Surrogate-model predictions for known or invented materials (not simulated directly).

## RbNa3Ag2As2 in No. 63
ML-DD-r²SCANH with spin-orbit coupling results
estimated band gap Eg: 1.5 eV

## YSb(BO3)2 in No. 5
ML-HSE06 results
estimated band gap Eg: 5.0 eV